Estimated by a model fitted to DFT

A single Cl atom replacing O as a nearest neighbour of B on the Ga sublattice in β-Ga2O3 in C2/m was studied in estimated HSE06, where its binding energy when E_F lies at the conduction band's bottom equals 0.84 eV.